Machine-learning estimates, not calculations

{"formula": "hexagonal Hf₅Al₃N(0001) on top of cubic CoGa(111)", "xc": "ML-predicted r²SCAN+rVV10", "work per unit area to separate the interface into two free surfaces [J/m²]": 4.51}
{"formula": "fcc Cu(110) on top of tetragonal LiOH(001)", "xc": "ML-predicted r²SCAN+rVV10", "remark": "this method failed a lab check: work of separation", "work per unit area to separate the interface into two free surfaces [J/m²]": 0.54}